None of the values below was calculated or measured; each is a machine-learned estimate of what the named method would yield. Some random noise has been added.

The ML-estimated r²SCAN+rVV10 work of separation for Au(111) on W<sub>2</sub>C(111) with 0.46 ML of C where the two meet (remark: this method has passed no lab check, and failed one on pairs that react) is 1.72 J/m^2.
If you need the overall cluster binding energy (all species neutral, positive when more stable than the fully separated parts) for a monovacancy with one Ge and one Te substituted in its first shell in diamond cubic Si (Fd-3m), ML-estimated HSE06 hybrid DFT gives 3.5 eV.
When an interstitial Pt atom at the boundary between Ge(001) and a film of Cd (remark: an idealized interface) is treated with ML-estimated r2SCAN meta-GGA, the interfacial segregation energy (energy at the preferred interface site, taking the semiconductor interior as zero) is -1.8 eV.
With ML-estimated r2SCAN meta-GGA, the relaxed separation work for Au(111)/TiSi(001) with 8.5e14 atoms/cm² of Cr between film and substrate (remark: not checked against measurements) is about 3.10 J/m^2.
Result for a Pd-on-Zr substitution paired with a N interstitial (Pd_Zr–N_i) in monoclinic ZrO2 (P21/c), ML-estimated HSE06 hybrid DFT level, binding energy of the complex (neutral pair from neutral constituents, positive means attraction): about 2.3 eV.
The ML-estimated r2SCAN meta-GGA functional places the segregation energy (energy change on moving the dopant from inside the semiconductor to its most stable interface site) for the YSb/Ge(001) interface with a single Ag interstitial (remark: an idealized interface) at -1.84 eV.
For the Ag(111)/Ni<sub>2</sub>B(112) stack with 5.0 N atoms per square nanometre between the layers (remark: this method has passed no lab check, and failed one on pairs that react), the separation energy per unit area (after relaxation, impurity kept on the side that minimizes the energy) expected from ML-estimated r²SCAN+rVV10 is 1.7 J/m^2.
Property: best-site segregation energy (interface minus semiconductor interior); system: P at a site normally held by Si at the buried interface of LaB<sub>6</sub> (relaxed from COD 2104747)-covered Si(111) (remark: an idealized interface); ML-estimated r2SCAN meta-GGA value: about -0.6 eV.
The value we adopt for the ML-estimated r2SCAN meta-GGA bulk-to-interface transfer energy (dopant energy at the best interface site minus that in the semiconductor) of an interstitial Mn atom at an interface site in the a-Sc<sub>2</sub>O<sub>3</sub>/Si<sub>3</sub>Ge(001) stack (remark: an idealized interface; a learned potential made the glass) is -0.2 eV.
The short answer is that the ML-estimated HSE06 hybrid DFT binding energy for neutral defects (energy cost of separating the pair) for interstitial silver neighboring phosphorus incorporated on the oxygen sublattice in anatase O2Ti (#141) is about 2.9 eV.
ML-estimated HSE06 hybrid DFT complex binding energy (neutral defects, positive = bound) for a substitutional Te impurity complexed with Ag at an interstitial site in germanium: 0.5 eV.
The short answer is that the ML-estimated HSE06 hybrid DFT binding energy for neutral pair from neutral constituents (energy cost of separating the pair) for the (H_Ge + Na_Ge) complex in germanium (Ge) is 2.3 eV.
